Output of a DFT surrogate for known or invented materials (not simulated directly).

When ScFeIrGa (Pmmm) is calculated with ML-DFT-r2SCAN (remark: probably metallic, and in good metals electrons carry most of the heat), the minimum lattice thermal conductivity is 0.90 W/(m K).

When Ti5NbC4 (R-3m) is calculated with ML-DFT-r2SCAN (remark: probably metallic, and in good metals electrons carry most of the heat), the minimum lattice thermal conductivity is 1.58 W/(m K).

We ran ML-DFT-r2SCAN on La3FeSn (P4mm) (remark: probably metallic, and in good metals electrons carry most of the heat) and found that its minimum lattice thermal conductivity is 0.432 W/(m K).

We ran ML-DFT-r2SCAN on Eu2Zn3Ga (Cm) (remark: probably metallic, and in good metals electrons carry most of the heat) and found that its minimum lattice thermal conductivity is 0.528 W/(m K).

When SiGe2Sb6O21 (P212121) is calculated with ML-r2SCAN+rVV10, the minimum lattice thermal conductivity is 1.59 W/(m K).

We ran ML-DFT-r2SCAN on ZrCo3BiPd12Au3 (P4/mmm) (remark: probably metallic, and in good metals electrons carry most of the heat) and found that its minimum lattice thermal conductivity is 0.748 W/(m K).

When SrAgAl6 (P4/mmm) is calculated with ML-DFT-r2SCAN (remark: probably metallic, and in good metals electrons carry most of the heat), the minimum lattice thermal conductivity is 0.91 W/(m K).

When Np2Sb2TeS (P21/m) is calculated with ML-DFT-r2SCAN (remark: probably metallic, and in good metals electrons carry most of the heat), the minimum lattice thermal conductivity is 0.471 W/(m K).

When Sr2Mg2As2O (I4/mmm) is calculated with ML-r2SCAN+rVV10, the minimum lattice thermal conductivity is 0.88 W/(m K).

We ran ML-DFT-r2SCAN on Pr2TaO2 (P42/mnm) (remark: probably metallic, and in good metals electrons carry most of the heat) and found that its minimum lattice thermal conductivity is 0.819 W/(m K).

We ran ML-DFT-r2SCAN on Mg6Cd2Ga7Sn3 (Fm-3m) (remark: probably metallic, and in good metals electrons carry most of the heat) and found that its minimum lattice thermal conductivity is 0.507 W/(m K).

When CaMg3Ge2 (C2/m) is calculated with ML-DFT-r2SCAN (remark: probably metallic, and in good metals electrons carry most of the heat), the minimum lattice thermal conductivity is 0.812 W/(m K).

We ran ML-DFT-r2SCAN on Sc3Zr2Nb3 (Immm) (remark: probably metallic, and in good metals electrons carry most of the heat) and found that its minimum lattice thermal conductivity is 0.670 W/(m K).

We ran ML-r2SCAN+U on CaZnTi8(PO4)12 (R-3) and found that its minimum lattice thermal conductivity is 1.66 W/(m K).

When Ca4Co2Ni3Ge8Pt3 (P-4m2) is calculated with ML-DFT-r2SCAN (remark: probably metallic, and in good metals electrons carry most of the heat), the minimum lattice thermal conductivity is 0.790 W/(m K).

When Y4Ta3InTe5Se6 (P63mc) is calculated with ML-r2SCAN+rVV10, the minimum lattice thermal conductivity is 0.444 W/(m K).